Output of a DFT surrogate for possibly hypothetical materials (not simulated directly).

With ML-r2SCAN + SOC, we obtain for C4HClBr2S2 in No. 14 a spin splitting of the conduction band of 0.0 meV.